README: all listed values are machine-learned estimates of what the stated method would give and should not be cited as calculations or measurements. Some random noise has been added.

Property: defect-pair binding energy (all species neutral, positive for attraction); system: Si containing substitutional P and the Cu interstitial as nearest neighbours; estimated HSE06 value: about 0.3 eV.
The estimated r2SCAN value of the dopant segregation energy (best interface site relative to the semiconductor interior, negative if the interface is preferred) for Al substituting for Ge placed at the ZrSi2 (C49)-on-Ge(110) interface (remark: an idealized interface) is -0.64 eV.
The pair binding energy (energy of the isolated neutral defects minus that of the neutral pair) that estimated HSE06 assigns to the nearest-neighbour configuration of W at an interstitial site and an extra C atom between lattice sites in zinc-blende ZnS is 4.8 eV.
Estimated HSE06 puts the neutral complex binding energy for Sr occupying one Si site and an extra Fe atom between lattice sites side by side in SiGe at 1.7 eV.
The segregation energy (best interface site versus semiconductor bulk, negative values favour pile-up) for Sc at an interstitial site placed at the IrGe (MnP type)-on-Si(111) interface (remark: an idealized interface), according to estimated r2SCAN, is about -3.6 eV.
At the estimated r2SCAN level, the interfacial work of separation for the Al(001)/Mg-ended KMgF3(001) (cubic perovskite structure) boundary decorated with 6.4e14 atoms/cm² of O (remark: not checked against measurements) is 0.3 J/m2.
Within estimated r2SCAN+rVV10, the relaxed film-substrate work of separation for Rh(001) on rhombohedral perovskite-type LaAlO3(10-10) with 3.6 Si atoms per square nanometre trapped beneath the film (remark: this method failed a lab check: a work of adhesion's change between two substrates) comes to 1.89 J/m2.
If you need the interfacial work of separation for MgF2(100) (rutile structure) covered first with a sheet density of 4.8e14 Mn atoms per cm² and then with Ag(001) (remark: not checked against measurements), estimated r2SCAN gives about 0.2 J/m².
Next is the V_Ge defect directly beside Co at a site normally held by Ge in Ge, where estimated HSE06 puts the pairing energy (isolated neutral defects minus neutral pair, positive if bound) at 1.29 eV.
The short answer is that the estimated HSE06 neutral-state binding energy for SiGe, ordered as zinc blende (the real alloy is random) containing Mn occupying one Si site and Sb occupying one Ge site as nearest neighbours is 1.7 eV.
Within estimated HSE06, the binding energy (drop in energy from two distant neutral defects to one neutral pair) for rhombohedral LaAlO3 with the H_O substitutional defect sitting right next to Li at an interstitial site comes to about 2.2 eV.
Turning to Nb at an interstitial site with the Mn_i defect as its nearest neighbour in C (Fd-3m), the estimated HSE06 association energy (energy released on pairing, with all species neutral) amounts to 4.8 eV.
Estimated r2SCAN puts the segregation energy (negative when the best interface site is more stable than a site inside the semiconductor) for a single vanadium interstitial at the SiGe(001) face beneath a layer of Ru (hcp) (remark: an idealized interface) at -3.2 eV.
Method: estimated HSE06; property: sequential binding energy (energy with which the preformed neutral cluster holds one further neutral interstitial); structure: Si containing an interstitial Sc atom attached to a complex of one vacancy and three N on adjoining lattice sites; value: 3.7 eV.
For a system consisting of the P_Si substitutional defect paired with La on the Ge sublattice at nearest-neighbour distance in SiGe, ordered as zinc blende (the real alloy is random), the estimated HSE06 pair binding strength (energy by which the neutral pair lies below its separate neutral constituents) is 2.4 eV.
Going by estimated r2SCAN, the dopant segregation energy (positive if the dopant prefers the semiconductor interior to every interface site) for an interface between Pt and Ge(110) containing an extra Cu atom between lattice sites (remark: an idealized interface) should be about -1.41 eV.
For the relaxed separation energy per unit area for B-ended CuAl2-type Ta2B(001) covered first with N at 2.43 monolayer coverage and then with K(110) (remark: this method has passed no lab check, and failed one on pairs that react), the estimated r2SCAN+rVV10 value is 1.8 J/m².
